Output of a DFT surrogate for real and hypothetical materials.

With ML-HSE06, we obtain for MgBi2S4 (magnesium bismuth sulfide) in #12 an estimated band gap with SOC of 1.67 eV. Calculations on the Ba-Ag-Sn compound Ba3Ag2Sn4 in #12 with ML-r2SCAN yield an estimated band gap with SOC of 0.00 eV.